Machine-learning estimates for real and hypothetical materials (not simulated directly).

ML-r²SCAN run on Mg3Ag7In2 (I4/mmm) finished: ε2 at 2 eV excluding the intraband (Drude) term = 16.9
ML-r²SCAN run on Mg2Pt5PdB2 (P4/mbm, tetragonal) finished: ε2 at 2 eV excluding the intraband (Drude) term = 19.9
ML-r²SCAN run on TlCoPO4 (P21, monoclinic) finished: vibrational free energy at 600 K = -70 meV atom⁻¹
ML-r²SCAN run on LiPd6As (P4/mmm, tetragonal) finished: width of the hyperbolic region = 0.000 eV